FeSbP2O8 (010) (P21/m, No. 11), from the bulk band edges; ML-r2SCAN+U; VBM depth below vacuum: 7.84 eV
MoN contact to AlGaN2(000-1); ML-r2SCAN with HSE06 band edges (remark: this method failed a lab check); n-type Schottky barrier height: 2.50 eV
Si19.1Pb13.6B6.2O61.1 glass; ML-r2SCAN+rVV10 (remark: a learned potential made the glass); energy of formation ΔEf: -2.43 eV atom⁻¹
MgHo2Ge2 (P4/mbm, No. 127); ML-r2SCAN, quasi-harmonic to first order; mean linear thermal expansion coefficient at 300 K from r2SCAN: 11.7 ppm/°C
BiRh2Se2 (P21/m), neutral Bi vacancy, Bi-rich; ML-r²SCAN; defect formation enthalpy ΔHf: 2.08 eV
Zr2Mg9Ba3O16 (101) (Pnma, No. 62); ML-RPBE; E_ads of CH3 (RPBE): 1.17 eV
germanium (I4/mmm, No. 139), isolated Y impurity; ML-r²SCAN; solution energy relative to the elemental solute: -0.34 eV
La2CuScO6 (P21/c), neutral La vacancy, La-rich; ML-r²SCAN; defect formation enthalpy ΔHf: 12.96 eV
Rb2LaNpSe4 (P2/m); ML-r2SCAN+rVV10; me*: 0.58 m0
BeO(10-10)/MgSiN2(010) junction, lattice match 2; ML-r2SCAN+rVV10 with HSE06 band edges; VBM of BeO relative to MgSiN2: -2.01 eV
SrP4 (P-1, No. 2), phosphorus vacancy hopping, path: the easiest; ML-r2SCAN on a learned potential's paths; activation barrier for hopping: 0.63 eV
Ti2Ni2GaSb (I-42d), C on Sb's site; ML-HSE (remark: further charges may be stable); (0/-) acceptor level above the valence band: 0.20 eV
Tl5Ni3Hf4O12 (P-62m); ML-HSE; estimated band gap: 0.00 eV
PtIn2 contact to AlGaN2(000-1); ML-r2SCAN with HSE06 band edges (remark: this method failed a lab check); n-type Schottky barrier height: 2.89 eV
PbHf0.5Sn0.5O3/LaScO3 on Ca0.5Pb0.5HfO3(001); an ML model of a dielectric-dependent hybrid+SOC (remark: this method failed a lab check); CBM of LaScO3 relative to PbHf0.5Sn0.5O3: 2.17 eV
GeAs2Se4 (2L); ML-r2SCAN+rVV10 (remark: this method failed a lab check); interlayer separation energy: 0.335 J m⁻²